Surrogate-model predictions

ML-r²SCAN+rVV10 gives P63/mmc Pt2Si3(0001) on F-43m GaAs(110) (remark: this method failed a lab check: work of separation) a work of separation of 1.18 J/m².
ML-r²SCAN+rVV10 predicts that P-6m2 LiPd(0001) on P6/mmm YSi2(10-10) has a work of separation of 2.7 J/m².
ML-r²SCAN+rVV10 predicts that a rhombohedral Bi(0001)/hexagonal Ta₃AlC₂(0001) junction has a work of separation of 1.43 J/m².
ML-r²SCAN+rVV10 gives a cubic Co₂MnSi(111)/cubic Ir(111) junction a work of separation of 4.83 J/m².
ML-r²SCAN+rVV10 predicts that a pyrochlore Gd₂Ti₂O₇(100)/orthorhombic antiperovskite Sr₃SiO(010) junction has a work of separation of 2.17 J/m².
ML-r²SCAN+rVV10 gives Fm-3m Rh2P(111) on I41/amd HfSiO4(100) (remark: this method failed a lab check: work of separation) a work of separation of 0.81 J/m².
ML-r²SCAN+rVV10 predicts that a tetragonal GeO₂(101)/orthorhombic InPO₄(010) junction has a work of separation of 0.61 J/m².
ML-r²SCAN+rVV10 predicts that a tetragonal WSi₂(001)/cubic GaSb(110) junction (remark: this method failed a lab check: work of separation) has a work of separation of 1.51 J/m².